Surrogate-model predictions

the cubic V3Si(100)/B2 HoHg(100) interface was studied in ML-predicted r2SCAN+rVV10, where its work of interfacial separation equals 3.14 J m⁻².

Within ML-predicted r2SCAN+rVV10, the anti-ThCr2Si2-type Gd2BiO2(103)/trigonal Te(10-10) interface (remark: this method failed a lab check: work of separation) is found to have a work of interfacial separation of 0.71 J m⁻².

the cubic LaRh2(100)/cubic Nb3Pt(100) interface was studied in ML-predicted r2SCAN+rVV10, where its work of interfacial separation equals 4.54 J m⁻².

the cubic LaMg2(111)/face-centered cubic Pd(111) interface was studied in ML-predicted r2SCAN+rVV10, where its work of interfacial separation equals 4.06 J m⁻².

Fd-3m HfW2(111) on Pm-3m Ti3AlC(111) was studied in ML-predicted r2SCAN+rVV10, where its work of interfacial separation equals 5.83 J m⁻².

Within ML-predicted r2SCAN+rVV10, the orthorhombic NiGe(001)/orthorhombic AlGaN2(100) [wurtzite (11-20)] interface (remark: this method failed a lab check: work of separation) is found to have a work of interfacial separation of 1.98 J m⁻².

the rutile-type IrO2(101)/orthorhombic RbO(001) interface was studied in ML-predicted r2SCAN+rVV10 (remark: this method failed a lab check: work of separation), where its work of interfacial separation equals 0.57 J m⁻².

Within ML-predicted r2SCAN+rVV10, R-3m KPrO2(10-14) on Pna21 ZnSiN2(010) is found to have a work of interfacial separation of 1.59 J m⁻².

Within ML-predicted r2SCAN+rVV10, Pm-3m RuAl(110) on P2/c ScNbO4(110) (remark: this method failed a lab check: work of separation) is found to have a work of interfacial separation of 1.33 J m⁻².

Within ML-predicted r2SCAN+rVV10, the hexagonal Cd(10-11)/zircon-type CaCrO4(101) interface (remark: this method failed a lab check: work of separation) is found to have a work of interfacial separation of 0.62 J m⁻².

the orthorhombic TiSi(001)/L12 NbRh3(111) interface was studied in ML-predicted r2SCAN+rVV10, where its work of interfacial separation equals 3.85 J m⁻².

Within ML-predicted r2SCAN+rVV10, the B2 NdCd(110)/cubic FeRh(111) interface is found to have a work of interfacial separation of 3.02 J m⁻².

Within ML-predicted r2SCAN+rVV10, the face-centered cubic Au(111)/CaFe2O4-type SrY2O4(001) interface (remark: this method failed a lab check: work of separation) is found to have a work of interfacial separation of 1.01 J m⁻².

the cubic ScS(100)/orthorhombic BiVO4(010) interface was studied in ML-predicted r2SCAN+rVV10 (remark: this method failed a lab check: work of separation), where its work of interfacial separation equals 1.66 J m⁻².

Within ML-predicted r2SCAN+rVV10, the face-centered cubic Pt(111)/cubic Rb2PbCl6(110) interface (remark: this method failed a lab check: work of separation) is found to have a work of interfacial separation of 0.87 J m⁻².

Within ML-predicted r2SCAN+rVV10, the body-centered cubic Nb(100)/tetragonal BaTiO3(100) interface (remark: this method failed a lab check: work of separation) is found to have a work of interfacial separation of 2.93 J m⁻².

the tetragonal Zr2Si(101)/tetragonal TaRu(101) interface was studied in ML-predicted r2SCAN+rVV10, where its work of interfacial separation equals 3.87 J m⁻².

P63/mmc Zn(0001) on P-421m BaS3(101) was studied in ML-predicted r2SCAN+rVV10 (remark: this method failed a lab check: work of separation), where its work of interfacial separation equals 0.59 J m⁻².

Within ML-predicted r2SCAN+rVV10, the tetragonal TaRu(111)/cubic YMg(110) interface is found to have a work of interfacial separation of 3.54 J m⁻².

Within ML-predicted r2SCAN+rVV10, the cubic HfB12(111)/hexagonal MgTe(10-10) interface (remark: this method failed a lab check: work of separation) is found to have a work of interfacial separation of 0.98 J m⁻².

Within ML-predicted r2SCAN+rVV10, the L12 Ni3Si(100)/monoclinic Cu6Sn5(100) interface is found to have a work of interfacial separation of 3.46 J m⁻².

Within ML-predicted r2SCAN+rVV10, P42/mnm MnF2(110) on P-3m1 MgAl2C2(10-11) is found to have a work of interfacial separation of 0.97 J m⁻².

Within ML-predicted r2SCAN+rVV10, Ti(0001) on YAlO3(100) (orthorhombic perovskite structure) (remark: this method failed a lab check: a work of adhesion's change between two substrates) is found to have a work of separation (WoS) of 2.5 J m⁻².

Within ML-predicted r2SCAN+rVV10, Pm-3m NbIr3(111) on P6/mmm CoSn(0001) is found to have a work of interfacial separation of 5.2 J m⁻².

Within ML-predicted r2SCAN+rVV10, the γ-Ni(110)/orthorhombic Pt2Ge3(201) interface is found to have a work of interfacial separation of 3.88 J m⁻².

the cubic Cs2TeBr6(100)/kesterite-type Cu2ZnSnS4(100) interface was studied in ML-predicted r2SCAN+rVV10, where its work of interfacial separation equals 0.17 J m⁻².

Within ML-predicted r2SCAN+rVV10, Fm-3m Ir(110) on P21/c Bi2O3(010) (remark: this method failed a lab check: work of separation) is found to have a work of interfacial separation of 1.3 J m⁻².

Within ML-predicted r2SCAN+rVV10, Cmmm BiTi8O7(010) on Pnma ZrPtGe(100) is found to have a work of interfacial separation of 2.54 J m⁻².

Within ML-predicted r2SCAN+rVV10, P63/mmc Ti(0001) on Fd-3m LiGa(111) is found to have a work of interfacial separation of 2.21 J m⁻².

the rhombohedral Bi(01-12)/zircon-type ZrSiO4(110) interface was studied in ML-predicted r2SCAN+rVV10 (remark: this method failed a lab check: work of separation), where its work of interfacial separation equals 0.3 J m⁻².

Within ML-predicted r2SCAN+rVV10, the tetragonal AlInP2(112) [zincblende (110)]/cubic LiBr(100) interface is found to have a work of interfacial separation of 0.27 J m⁻².

Within ML-predicted r2SCAN+rVV10, the MoC(10−10)/Ta(110) interface (remark: this method has passed no lab check, and failed one on pairs that react) is found to have a work of separation (WoS) of 6.34 J m⁻².